Q: What does ML-DFT (r2SCAN) give for LaSnSbO6 (space group P312)?
A: The effective mass of electrons is 0.46 m₀.